Compound  Symmetry  System  Method  Remark  Result
monoclinic TlBrF  Pm  -  ML-r2SCAN meta-GGA  -  effective mass of a hole (m*_h) 1.52 m_e
triclinic C6H17NO2P2  P-1  point defect Va_O⁰, oxygen chemical potential at its upper limit  ML-r²SCAN+rVV10  -  energy of formation 3.38 eV
rhombohedral Na3MgLi3Cl8  R-3m  -  ML-HSE06 hybrid DFT  -  estimated energy band gap 6.96 eV
tetragonal Ce4PuS10  I4/m  point defect C_Pu  ML-r²SCAN with HSE06 band edges  further charges may be stable  transition level ε(0/−) measured from the VBM 1.05 eV
junction between NaNbO3 and KSbO3 grown on Ba0.5Pb0.5TiO3(001)  -  -  an ML model of a dielectric-dependent hybrid + SOC  this method failed a lab check  valence band offset E_v(NaNbO3) − E_v(KSbO3) 0.34 eV
tetragonal TcZnSn4  I4/mcm  -  ML-r2SCAN meta-GGA  -  elastic shear modulus 49 GPa
Cu (111) deposited on BaSO4 (100)  -  -  ML-r²SCAN+rVV10  this method failed a lab check  work of separation W_sep 0.48 J m⁻²
junction between Al0.0625Ga0.9375As and GaAs grown on AlAs0.1875P0.8125(001)  -  -  ML-HSE06 + SOC  this method failed a lab check  conduction band offset E_c(GaAs) − E_c(Al0.0625Ga0.9375As) -0.02 eV
EuSn3S4  Pm  O on S's site, in the growth that favours it most  ML-r²SCAN+rVV10 with HSE06 band edges  further charges may be stable  defect formation enthalpy with the Fermi energy at midgap 0.91 eV
amorphous SiO2/HfO2 gate stack with 75% P–25% La oxide dipole layer  -  -  ML-r2SCAN meta-GGA  a learned potential made the glass; this method failed a lab check; the HfO2 is largely crystalline  ΔV_th -0.541 V
film of monoclinic SrNb2O6 (010) on fluorite CaF2 (111)  -  -  ML-r²SCAN+rVV10 with HSE06 band edges  -  valence band offset E_v(SrNb2O6) − E_v(CaF2) 2.28 eV
amorphous Al68Ca17Ge15 oxide  -  -  ML-r²SCAN+rVV10  a learned potential made the glass  E-modulus 116 GPa
cubic Zn2CaMoO6(1 1 1) surface  Fm-3m  -  ML-r2SCAN meta-GGA  -  ionization energy 6.04 eV
junction between β-Al0.75Ga1.25O3 and β-Al1.25In0.5Ga0.25O3 grown on β-Al0.25Ga1.75O3(−201)  -  -  an ML model of a dielectric-dependent hybrid + SOC  this method failed a lab check  conduction band offset E_c(β-Al1.25In0.5Ga0.25O3) − E_c(β-Al0.75Ga1.25O3) 0.00 eV
Mo3Ag on top of a-Al2O3  -  -  ML-r2SCAN meta-GGA  a learned potential made the glass  work of separation W_sep without relaxation 1.13 J m⁻²
Sr2RhTaO6  I4/m  Rh on Ta's site  ML-HSE06 hybrid DFT  further charges may be stable  transition level ε(0/−) measured from the VBM 0.65 eV
tetragonal ordered Mg0.5Hg0.25Zn0.25S  I-42m  point defect Va_Hg, under the most favorable growth conditions for the defect  ML-r²SCAN with HSE06 band edges  further charges may be stable  defect formation enthalpy with the Fermi energy at midgap 2.17 eV
orthorhombic Ac2H23C27ClO5  Fmmm  -  ML-r²SCAN+rVV10  -  electron effective mass 2.55 m_e
TiAl (101) deposited on La2SiO5 (100)  -  -  ML-r²SCAN+rVV10 with HSE06 band edges  -  Φ_Bn 1.84 eV
amorphous Ge44Te56  -  -  an ML model of a learned potential  -  ρ 5.47 g cm⁻³
monolayer PbI2 in contact with Ti (10-10)  -  -  ML-r²SCAN+rVV10  -  ideal work of separation (unrelaxed) 2.64 J m⁻²
trigonal MgMo2N4H2  P-3m1  -  ML-r²SCAN+rVV10  -  effective mass of a hole (m*_h) 0.67 m_e
tetragonal W4Mo5Cr(2 1 0) surface  P4/mmm  -  ML-r2SCAN meta-GGA  -  specific surface energy 3.46 J m⁻²
tetragonal SrLa2Pd3S4  I-42d  -  ML-GW (G₀W₀@r²SCAN)  -  estimated energy band gap 1.69 eV